Machine-learning estimates for known or invented materials (not first-principles results):

junction between β-AlGaO₃ and β-AlGa₀.₅In₀.₅O₃, coherently strained to (001)-oriented β-Ga₂O₃ by an ML model of a dielectric-dependent hybrid+SOC (remark: this method failed a lab check) → band offset VBM(first layer) − VBM(second layer) -0.17 eV
junction between LaY₀.₂₅Lu₀.₇₅O₃ and Sr₀.₅Ba₀.₅HfO₃, coherently strained to (001)-oriented CaZrO₃ by an ML model of a dielectric-dependent hybrid+SOC (remark: this method failed a lab check) → band offset VBM(first layer) − VBM(second layer) 0.91 eV
junction between LaIn₀.₅Sc₀.₅O₃ and BaSn₀.₂₅Zr₀.₇₅O₃, coherently strained to (001)-oriented SrHf₀.₂₅Ti₀.₇₅O₃ by an ML model of a dielectric-dependent hybrid+SOC (remark: this method failed a lab check) → band offset VBM(first layer) − VBM(second layer) 0.50 eV
SrHfO3/Ba0.5Sr0.5TiO3 on Ba0.5Pb0.5Zr0.5Ge0.5O3(001) by an ML model of a dielectric-dependent hybrid+SOC (remark: this method failed a lab check) → band offset VBM(first layer) − VBM(second layer) -0.85 eV
junction between β-AlGaO₃ and β-In₀.₅Al₀.₅GaO₃, coherently strained to (001)-oriented β-Al₀.₅Ga₁.₅O₃ by an ML model of a dielectric-dependent hybrid+SOC (remark: this method failed a lab check) → band offset VBM(first layer) − VBM(second layer) -0.41 eV
junction between β-Al₀.₅In₀.₂₅Ga₁.₂₅O₃ and β-Ga₁.₂₅Al₀.₇₅O₃, coherently strained to (010)-oriented β-AlIn₀.₅Ga₀.₅O₃ by an ML model of a dielectric-dependent hybrid+SOC (remark: this method failed a lab check) → band offset VBM(first layer) − VBM(second layer) 0.06 eV
junction between β-Ga₀.₅Al₁.₅O₃ and β-Al₀.₂₅In₀.₅Ga₁.₂₅O₃, coherently strained to (010)-oriented β-Al₀.₅In₀.₅GaO₃ by an ML model of a dielectric-dependent hybrid+SOC (remark: this method failed a lab check) → band offset VBM(first layer) − VBM(second layer) -0.23 eV
junction between LaScO₃ and Sr₀.₅Ba₀.₅TiO₃, coherently strained to (001)-oriented SrTiO₃ by an ML model of a dielectric-dependent hybrid+SOC (remark: this method failed a lab check) → band offset VBM(first layer) − VBM(second layer) -0.22 eV